Crystal; Symmetry; Theory; α_direct at λ = 589 nm [per μm]
orthorhombic Ga2MnSeS6; Fdd2; ML-r2SCAN+rVV10 shifted to the HSE06 gap; 9
monoclinic CsAgVBr6; C2; ML-r2SCAN+U+rVV10 shifted to the HSE06 gap; 8